Sn(100) on a NaCl(110) (rock salt structure) substrate was studied in ML-r2SCAN+rVV10 (remark: this method failed a lab check), where its separation work equals 0.30 J/m^2.
Pt(111) on a NbO(110) (niobium monoxide structure) substrate was studied in ML-r2SCAN+rVV10 (remark: this method failed a lab check), where its separation work equals 4.04 J/m^2.
Na(110) on La-ended La2SiO5(010) (X1 oxyorthosilicate structure) was studied in ML-r2SCAN+rVV10 (remark: this method failed a lab check), where its separation work equals 0.57 J/m^2.
Within ML-r2SCAN+rVV10, Ta(110) on LiGaO2(100) (β-NaFeO2 structure) (remark: this method failed a lab check) is found to have a separation work of 2.89 J/m^2.
Sn(100) on a C(001) (diamond structure) substrate was studied in ML-r2SCAN+rVV10 (remark: this method failed a lab check), where its separation work equals 2.13 J/m^2.
CuZn(110) on a CaZrO₃(001) (orthorhombic perovskite structure) substrate was studied in ML-r2SCAN+rVV10 (remark: this method failed a lab check), where its separation work equals 1.04 J/m^2.
Within ML-r2SCAN+rVV10, Au(111) on a Sr₂TiO₄(001) (K2NiF4 structure) substrate (remark: this method failed a lab check) is found to have a separation work of 0.82 J/m^2.
AgMg(110) on NbN(110) (rock salt structure) was studied in ML-r2SCAN+rVV10 (remark: this method failed a lab check), where its separation work equals 2.31 J/m^2.
Bi(0001) on a TiSi-terminated Ti₅Si₃(10−11) (Mn5Si3 structure) substrate was studied in ML-r2SCAN+rVV10 (remark: this method failed a lab check), where its separation work equals 1.47 J/m^2.
Within ML-r2SCAN+rVV10, Ni(111) on a NbC(110) (rock salt structure) substrate (remark: this method failed a lab check) is found to have a separation work of 4.41 J/m^2.
Zn(0001) on TiO2(100) (rutile structure) was studied in ML-r2SCAN+rVV10 (remark: this method failed a lab check), where its separation work equals 0.49 J/m^2.
Within ML-r2SCAN+rVV10, AgMg(110) on a CaZrO₃(001) (orthorhombic perovskite structure) substrate (remark: this method failed a lab check) is found to have a separation work of 1.15 J/m^2.
Within ML-r2SCAN+rVV10, Pd(001) on a B-terminated MoB₂(0001) (rhombohedral MoB₂ structure) substrate (remark: this method failed a lab check) is found to have a separation work of 4.09 J/m^2.
Li(110) on a MoSi₂(101) (molybdenum disilicide structure) substrate was studied in ML-r2SCAN+rVV10 (remark: this method failed a lab check), where its separation work equals 2.38 J/m^2.
Within ML-r2SCAN+rVV10, Co(0001) on a B-terminated Ta₂B(001) (CuAl2 structure) substrate (remark: this method failed a lab check) is found to have a separation work of 4.74 J/m^2.
Within ML-r2SCAN+rVV10, Os(0001) on KCl(001) (rock salt structure) (remark: this method failed a lab check) is found to have a separation work of 0.44 J/m^2.
Pb(111) on SrHfO3(001) (orthorhombic perovskite structure) was studied in ML-r2SCAN+rVV10 (remark: this method failed a lab check), where its separation work equals 0.59 J/m^2.
Within ML-r2SCAN+rVV10, Au(111) on a Ti-terminated Ti₂SnC(0001) (211 MAX structure) substrate (remark: this method failed a lab check) is found to have a separation work of 4.35 J/m^2.
Within ML-r2SCAN+rVV10, Pt3Sn(111) on GeO2(0001) (quartz structure) (remark: this method failed a lab check) is found to have a separation work of 0.40 J/m^2.
Within ML-r2SCAN+rVV10, Tl(0001) on a MoSi-terminated Mo₃Si(001) (A15 structure) substrate (remark: this method failed a lab check) is found to have a separation work of 1.80 J/m^2.
Rh(001) on a CaZrO₃(001) (orthorhombic perovskite structure) substrate was studied in ML-r2SCAN+rVV10 (remark: this method failed a lab check), where its separation work equals 1.74 J/m^2.
Within ML-r2SCAN+rVV10, Sr(111) on a BaO-terminated BaZrO₃(001) (cubic perovskite structure) substrate (remark: this method failed a lab check) is found to have a separation work of 0.71 J/m^2.
Within ML-r2SCAN+rVV10, Sb(0001) on a TiSi(210) (FeB structure) substrate (remark: this method failed a lab check) is found to have a separation work of 0.86 J/m^2.
Cd(0001) on a MgAl₂O₄(001) (spinel structure) substrate was studied in ML-r2SCAN+rVV10 (remark: this method failed a lab check), where its separation work equals 0.47 J/m^2.
CuAu(101) on a PtCoO₂(01−12) (delafossite structure) substrate was studied in ML-r2SCAN+rVV10 (remark: this method failed a lab check), where its separation work equals 1.87 J/m^2.
Within ML-r2SCAN+rVV10, Au(001) on a SnO₂(100) (rutile structure) substrate (remark: this method failed a lab check) is found to have a separation work of 0.79 J/m^2.
Within ML-r2SCAN+rVV10, Sb(0001) on BaO(001) (rock salt structure) (remark: this method failed a lab check) is found to have a separation work of 0.39 J/m^2.
Within ML-r2SCAN+rVV10, In(101) on B-ended ScB2(11−21) (aluminium diboride structure) (remark: this method failed a lab check) is found to have a separation work of 1.95 J/m^2.
Y(0001) on a RuO₂(110) (rutile structure) substrate was studied in ML-r2SCAN+rVV10 (remark: this method failed a lab check), where its separation work equals 5.41 J/m^2.
Within ML-r2SCAN+rVV10, Os(0001) on a Ti-terminated Ti₂SC(0001) (211 MAX structure) substrate (remark: this method failed a lab check) is found to have a separation work of 5.69 J/m^2.
Ag(111) on a Sc-terminated ScB₂(11−21) (aluminium diboride structure) substrate was studied in ML-r2SCAN+rVV10 (remark: this method failed a lab check), where its separation work equals 1.88 J/m^2.
Co(0001) on Sn-ended Ti2SnC(0001) (211 MAX structure) was studied in ML-r2SCAN+rVV10 (remark: this method failed a lab check), where its separation work equals 2.96 J/m^2.